Surrogate-model predictions

- cubic LaS (100) on a monoclinic In2Si2O7 (010) substrate: ML-r2SCAN+rVV10 (remark: this method failed a lab check: work of separation) work of separation 2.44 J/m²
- Ibam Ti6Ge5(010) on P4/mmm TiAl(001): ML-r2SCAN+rVV10 work of separation 4.1 J/m²